# Machine-learning estimates for materials that may not exist

Calculations on the (110) surface of Zr2Rh2S7 (Fd-3m) with ML-DFT (r2SCAN) yield an ionization potential (IP) of 5.46 eV.
Calculations on Y₄RhAg (P4/mmm) with ML-DFT (r2SCAN) yield an intraband plasma frequency of 3.08 eV.
Calculations on monolayer MoSe2 on Ti2CCl2 with ML-r²SCAN+rVV10 yield an ideal work of separation (unrelaxed) of 0.29 J m⁻².
With ML-r²SCAN+rVV10, we obtain for NaTlSe (P4/nmm) an enthalpy of formation of -0.82 eV atom⁻¹.
With ML-DD-RSH-CAM with spin-orbit coupling, we obtain for Na2CeUS4 (P2/m) an estimated VBM–CBM gap of 1.41 eV.
Calculations on glassy Si₀.₇₄Y₀.₁₉B₀.₀₇O₀.₇₄₈N₀.₇₄₈ with ML-r²SCAN with HSE06's shift (remark: a learned potential made the glass; this method failed a lab check) yield an estimated Tauc bandgap Eg of 4.71 eV.
With ML-r²SCAN+U, we obtain for Cu₅Ge₂Ir₃O₂₀ (Pm) a bulk modulus of 142 GPa.
With ML-hybrid DFT (HSE06), we obtain for glassy Si₀.₇₈La₀.₁₅Mg₀.₀₇O₀.₉₆₆N₀.₅₉₂ (remark: a learned potential made the glass) an estimated band gap including tail states of 4.39 eV.
Calculations on Sr₂SiS₄ (P2₁) with ML-DFT (r2SCAN) yield an electron effective mass of 0.95 m₀.
Calculations on glassy P₁₁Sb₁₄As₁₃Se₆₂ with ML-r²SCAN+rVV10 (remark: a learned potential made the glass) yield a ρ of 4.50 g/cc.
Calculations on Si₂S₃ (P3̄1c) with ML-r²SCAN+rVV10 yield an electron effective mass of 0.80 m₀.
Calculations on a N-on-O substitution in Sc₂O₃ (Ia3̄) with ML-r²SCAN with HSE06 band edges (remark: further charges may be stable) yield an E(0/-) - E_VBM of 2.16 eV.
With ML-r²SCAN+rVV10, we obtain for SrPd₂(110) [Fd3̄m] on top of zirconium disilicide (021) [Cmcm] (remark: this method failed a lab check) an interfacial work of separation of 3.00 J m⁻².
With ML-r²SCAN+rVV10 with HSE06 band edges, we obtain for the hafnium(0001)–wurtzite-type aluminum nitride (101̄0) interface an electron Schottky barrier of 2.50 eV.
Calculations on amorphous Ga0.7Al0.3O0.91N0.39 on 4H-SiC with ML-r²SCAN with hybrid band edges (remark: a learned potential made the glass; this method failed a lab check) yield a conduction-band offset ΔEc (barrier for electrons) of -0.82 eV.
With an ML model of a dielectric-dependent hybrid + spin-orbit coupling, we obtain for the junction between strontium germanate and lead titanate, (001) orientation, at the in-plane lattice constant of SrTiO₃ (remark: this method failed a lab check) a CBO (PbTiO₃ − SrGeO₃) of 1.29 eV.
Calculations on the (010) surface of Sc3NiN (Cmcm) with ML-DFT (r2SCAN) yield a vacuum work function of 3.31 eV.
Calculations on a vanadium-on-Sn substitution in Cu₆Zn₃Sn₃Se₄S₈ (Cm) with ML-r²SCAN with HSE06 band edges (remark: further charges may be stable) yield an E(+/0) - E_VBM of 0.25 eV.
Calculations on BaPtBiSb (Cmcm) with ML-r²SCAN+rVV10 yield an intraband plasma frequency of 3.59 eV.
Calculations on Pr₂ScPt₄In₃ (P4̄m2) with ML-DFT (r2SCAN) yield an intraband plasma frequency of 3.37 eV.
With ML-r²SCAN+rVV10 with HSE06 band edges, we obtain for a tin disulfide (0001) [P3̄m1]/gadolinium orthogallate (001) [Pnma] heterostructure, coincidence cell 2 (remark: 4f levels left out) a VBO (SnS₂ − GdGaO₃) of -0.08 eV.
With ML-HSE06 + spin-orbit coupling, we obtain for the junction between AlSb₀.₃₁₂₅As₀.₆₈₇₅ and cadmium sulfide, (001) orientation, at the in-plane lattice constant of InP (remark: this method failed a lab check) a CBO (CdS − AlAs₀.₆₈₇₅Sb₀.₃₁₂₅) of -0.90 eV.
With ML-r²SCAN+rVV10 with HSE06 band edges, we obtain for the tungsten(110)–rhombohedral perovskite-type lanthanum aluminate (101̄4) interface an electron Schottky barrier of 1.35 eV.
With ML-DFT (r2SCAN), we obtain for the Pb₂AlAsO₆(112) surface (I422) a surface energy γ of 0.72 J m⁻².
With ML-DFT (r2SCAN), we obtain for La3NaCrS7 (P63) an enthalpy of formation of -1.94 eV atom⁻¹.
Calculations on the YMgRhIr(311) surface (F4̄3m) with ML-DFT (r2SCAN) yield a vacuum work function of 3.47 eV.
Calculations on the Zr₁₂In₂SbPt₃(112̄0) surface (R3m) with ML-DFT (r2SCAN) yield a vacuum work function of 3.52 eV.
With ML-DFT (r2SCAN), we obtain for a single antimony impurity atom in Mn (P4₁32) a heat of solution with respect to the pure elemental solute of -0.15 eV.
With ML-DFT (r2SCAN), we obtain for Y₂Mg₂Au₂N (I4/mmm) an intraband plasma frequency of 4.12 eV.
With ML-HSE06 + spin-orbit coupling, we obtain for the junction between AlAs₀.₀₆₂₅P₀.₁₈₇₅Sb₀.₇₅ and Al₀.₅Ga₀.₅As₀.₁₈₇₅Sb₀.₈₁₂₅, (001) orientation, at the in-plane lattice constant of ZnTe (remark: this method failed a lab check) a VBO (AlAs₀.₀₆₂₅P₀.₁₈₇₅Sb₀.₇₅ − Al₀.₅Ga₀.₅As₀.₁₈₇₅Sb₀.₈₁₂₅) of -0.27 eV.
With ML-DFT (r2SCAN), we obtain for Cu₂Ga₂TeS₃ (C2) (remark: without LO-TO splitting) a highest Γ-point phonon frequency of 335 cm-1.
With an ML model of a learned potential, we obtain for amorphous Si85Ti10Sc5 oxynitride with 30% N a ρ of 2.65 g/cc.